Estimates for ideal, clean interfaces

1. rhombohedral B$_{13}$C$_2$(01$\bar{1}$2) on orthorhombic CuSe$_2$(010): estimated r2SCAN+rVV10 work of separation 2.26 J/m²